Estimates for ideal, clean interfaces

hexagonal WC(10-11) deposited on rhombohedral NaInS2(10-11)
functional: ML-r²SCAN+rVV10
remark: this method failed a lab check: work of separation
work of separation: 1.6 J/m²